Estimated by a model fitted to DFT

* ferroelectric orthorhombic hafnium oxide, defect pair of substitutional Zr on the Hf site and substitutional Li on the Hf site: ML-estimated HSE06 binding energy for Fermi level at the conduction band minimum (isolated defects minus complex) -0.31 eV
* 4H-SiC in P63mc, Li on C's site next to interstitial C: surrogate HSE06 (remark: shallow levels aren't counted) (2+/+) thermodynamic transition level above the valence band edge 0.93 eV
* silicon-I, defect pair of the Li interstitial and a substitutional Pd atom: estimated HSE06 (remark: shallow levels aren't counted) (+/0) thermodynamic transition level above the valence band edge 0.49 eV